# A fitted model's guesses for known or invented materials

Crystal & Space group & Case & Method & γ$_{surf}$ [J m⁻²] \\
\hline
Pd$_7$Mg$_3$ intermetallic & P4/mmm & (110) slab & ML-DFT (LDA) & 1.8 \\
BaRuGeO$_5$(001) surface & C2/c & - & ML-DFT (r2SCAN) & 1.0 \\
cadmium zinc oxide (Cd$_3$ZnO$_4$) & P$\bar{4}$3m & (310) slab & ML-DFT (r2SCAN) & 1.1 \\
ytterbium yttrium scandium oxide (Yb$_8$YSc$_7$O$_{24}$) & P$\bar{1}$ & (02$\bar{3}$) slab & ML-DFT (r2SCAN) & 1.3 \\